Learned estimates of DFT results for real and hypothetical materials

ML-HSE run on cation-ordered rock-salt Li₃NbO₄, Cl_O (remark: further charges may be stable) finished: (+1/0) level relative to the valence band maximum = 4.42 eV
ML-r2SCAN with HSE06 band edges run on Zr3N4 in Pnma, S on N's site (remark: further charges may be stable) finished: (+1/0) level relative to the valence band maximum = 1.99 eV
ML-r2SCAN with HSE06 band edges run on C10H10O2S2 in C2/c, O vacancy (remark: further charges may be stable) finished: (+1/0) level relative to the valence band maximum = 0.42 eV
ML-DD-RSH-CAM run on Ca₃Mg₃Bi₄ in I4̄3d, Mgᵢ (remark: further charges may be stable) finished: (+1/0) level relative to the valence band maximum = 0.70 eV
ML-r2SCAN with HSE06 band edges run on SiO(SO₃) in Pnma, S_Si (remark: further charges may be stable) finished: (+1/0) level relative to the valence band maximum = 1.84 eV
ML-r2SCAN+rVV10 with HSE06 band edges run on Ba₂CaAs₄ in Fdd2, Se_As (remark: further charges may be stable) finished: (+1/0) level relative to the valence band maximum = 0.53 eV
ML-r2SCAN+rVV10 with HSE06 band edges run on SbSiAs₄Te₃ in P3̄, N_Te (remark: further charges may be stable) finished: (+1/0) level relative to the valence band maximum = 0.01 eV
ML-HSE run on GeO₂ in P3̄1m, F_O (remark: further charges may be stable) finished: (+1/0) level relative to the valence band maximum = 4.12 eV
ML-HSE run on KNpF₆ in Fm3̄m, V_K (remark: further charges may be stable) finished: (+1/0) level relative to the valence band maximum = 0.27 eV
ML-HSE run on LaGaO₃ in R3̄c, Sc_La (remark: further charges may be stable) finished: (+1/0) level relative to the valence band maximum = 0.50 eV
ML-r2SCAN+rVV10 with HSE06 band edges run on Ca₄S₃Se in P4̄3m, Se_Ca (remark: further charges may be stable) finished: (+1/0) level relative to the valence band maximum = 1.03 eV
ML-HSE run on Cd₂SeS in P4̄m2, I_Se (remark: further charges may be stable) finished: (+1/0) level relative to the valence band maximum = 1.75 eV
ML-DD-RSH-CAM run on CdAlSbTe in R3m, Si_Al (remark: further charges may be stable) finished: (+1/0) level relative to the valence band maximum = 1.72 eV
ML-HSE run on HfSe₃ in P2₁/m, F_Se (remark: further charges may be stable) finished: (+1/0) level relative to the valence band maximum = 0.94 eV
ML-HSE run on VBiTeSO₅ in P1̄, Fe_Bi (remark: further charges may be stable) finished: (+1/0) level relative to the valence band maximum = 0.09 eV
ML-HSE run on CaAl₂O₄ in Pna2₁, Alᵢ (remark: further charges may be stable) finished: (+1/0) level relative to the valence band maximum = 6.13 eV